# Predictions of a model fitted to DFT for possibly hypothetical materials (not calculations)

With an ML model of a dielectric-dependent hybrid+SOC, we obtain for LaInO3/Ba0.5Sr0.5HfO3 on KTaO3(001) (remark: this method failed a lab check) a hole barrier from the first layer into the second of 0.65 eV. Calculations on the β-Al$_{0.75}$In$_{0.5}$Ga$_{0.75}$O$_3$/β-Ga$_2$O$_3$ interface, strained to β-Al$_{0.25}$Ga$_{1.75}$O$_3$ (−201) with an ML model of a dielectric-dependent hybrid+SOC (remark: this method failed a lab check) yield a hole barrier from the first layer into the second of 0.32 eV.